Estimates, from a fitted model

In what follows, the ML-estimated band-gap energy of NaZn2O2 is taken as 2.67 eV. In what follows, the ML-estimated band-gap energy of Sc4PbS7 is taken as 1.68 eV. In what follows, the ML-estimated band-gap energy of Sn2TbGaTe4.75S0.25 is taken as 0.61 eV. In what follows, the ML-estimated band-gap energy of Cu0.95K0.05CrO2 is taken as 3.03 eV. In what follows, the ML-estimated band-gap energy of EuIn2Se0.06Ir4P3.94 is taken as 0.20 eV. In what follows, the ML-estimated band-gap energy of P3Sr2ClO6 is taken as 5.75 eV. In what follows, the ML-estimated band-gap energy of orthorhombic Ba5O4Se (Immm) is taken as 3.48 eV. In what follows, the ML-estimated band-gap energy of Na6PS5Br is taken as 3.98 eV. In what follows, the ML-estimated band-gap energy of Nd9.3Gd0.7Er9S27 is taken as 2.81 eV. In what follows, the ML-estimated band-gap energy of Cd0.77Ta0.23Se2 is taken as 1.00 eV. In what follows, the ML-estimated band-gap energy of Sn0.8Ge0.2Se is taken as 0.91 eV. In what follows, the ML-estimated band-gap energy of Li2Zr0.7Ti0.3O3 is taken as 4.46 eV. In what follows, the ML-estimated band-gap energy of ordered Cs0.5K0.5Cl is taken as 8.25 eV. In what follows, the ML-estimated band-gap energy of Ag2FeO8CsP2 is taken as 2.24 eV. In what follows, the ML-estimated band-gap energy of InSbTe0.003 is taken as 0.47 eV. In what follows, the ML-estimated band-gap energy of Na6Ge2Se0.8S6.2 is taken as 2.16 eV.